Approximate values from a learned model for possibly hypothetical materials (not calculations).

Task: estimate the ML-r2SCAN+rVV10 result for cesium thallium bromide (Cs<sub>2</sub>TlBr<sub>5</sub>) in I4mm, #107.
Answer: electron effective mass 0.57 m_e